Formula & Symmetry & Case & Functional & Remark & Result \\
\hline
Cd₂GeSiAs₄ & I4̄ & Lu_Cd defect & ML-r2SCAN+rVV10 with HSE06 band edges & further charges may be stable & (0/1-) defect level above the top of the valence band 1.23 eV \\
LuCuOTe & P4/nmm & - & ML-DFT (r2SCAN) & - & electronic dielectric constant 8.2 \\
TaFeRuGa & F4̄3m & - & ML-DFT (r2SCAN) & - & hole effective mass 0.35 m_e \\
orthorhombic Mg₂SiO₄ (101)/tetragonal Ba₄Sb₂O (001) heterointerface & - & - & ML-r2SCAN+rVV10 with HSE06 band edges & - & valence band offset of Mg₂SiO₄ with respect to Ba₄Sb₂O -4.16 eV \\
Nb₈PIrN₂ & Cm & - & ML-DFT (r2SCAN) & - & unscreened plasma frequency 2.68 eV \\
YbTaO₄ (ytterbium tantalate) & P2/c & Ybᵢ defect, in the growth limit that most favours this defect & ML-r2SCAN with HSE06 band edges & further charges may be stable & defect formation energy with EF halfway between the VBM and CBM 2.01 eV \\
junction between AlₓGa₁₋ₓSb (x = 0.125) and InₓGa₁₋ₓAs (x = 0.375) on a (001) InP₀.₅₆₂₅Sb₀.₄₃₇₅ substrate & - & - & ML-HSE06 + spin-orbit coupling & this method failed a lab check & valence band offset of Al₀.₁₂₅Ga₀.₈₇₅Sb with respect to In₀.₃₇₅Ga₀.₆₂₅As 0.24 eV \\
cubic CdS (110) contacted by C49 ZrSi₂ (010) & - & - & ML-r2SCAN+rVV10 with HSE06 band edges & this method failed a lab check & φBn 0.10 eV \\
ScSiNbO₆ & P4₂nm & - & ML-hybrid DFT (HSE06) & - & electronic dielectric constant 4.49 \\
Na₂BaMgI₆ & P1̄ & - & ML-r2SCAN+rVV10, without spin-orbit coupling, averaged at 300 K, over all directions & - & average effective mass of holes 1.93 m_e \\
(131)-oriented Fe₃CoPd surface & Cmmm & - & ML-RPBE & - & H adsorption energy (RPBE) -0.46 eV \\
amorphous As44Ge19Se37 & - & - & ML-r2SCAN+rVV10 & a learned potential made the glass & density ρ 4.54 g/cm^3 \\
Li3HoP2 & P-3m1 & (01-11) surface & an ML model of the study of adsorption in HSE06 (starting from r2SCAN's structures) & - & HSE06-calculated fluorine adsorption energy ΔE_F -1.06 eV \\
RaPdTeO₆ & P312 & - & ML-DFT (r2SCAN) & - & hole effective mass 4.6 m_e \\
Sc (0001) coating on wurtzite-structured ZnO (112̄0) & - & - & ML-r2SCAN+rVV10 with HSE06 band edges & - & φBn -0.24 eV \\
Cd₃NbSi₂O₉ & P2₁/c & V_Cd defect, in the growth limit that most favours this defect & ML-r2SCAN with HSE06 band edges & further charges may be stable & defect formation energy with EF halfway between the VBM and CBM 0.31 eV \\
bilayer AgNH3Br & - & - & ML-r2SCAN+rVV10 & this method failed a lab check & work of separation 0.325 J/m^2 \\
(211)-oriented Mg₃Al₃N surface & Fd3̄m & - & ML-r2SCAN+rVV10 & - & γ_surf 1.09 J/m^2 \\
Li3Rh2SbO6 & C2/m & - & ML-r2SCAN+U & without LO-TO splitting & top zone-centre optical mode 607 cm^-1 \\
Ag₂TiO₃ (silver titanate) & P2₁2₁2₁ & (011) surface & ML-DFT (PBEsol) & - & ionization potential (IP) 5.55 eV \\
NaBH4 & F-43m & (210) surface & ML-DFT (r2SCAN) & - & ionization potential (IP) 7.44 eV \\
Th₄P₃S & R3̄m & - & ML-DFT (r2SCAN) & - & heat of formation -1.83 eV atom⁻¹ \\
amorphous Si86Ca14 oxynitride with 83% N & - & - & ML-r2SCAN+rVV10 & a learned potential made the glass & formation energy relative to the pure elements -1.44 eV atom⁻¹ \\
YGa(BO3)2 & C2 & - & ML-hybrid DFT (HSE06) & - & electronic dielectric constant 3.04 \\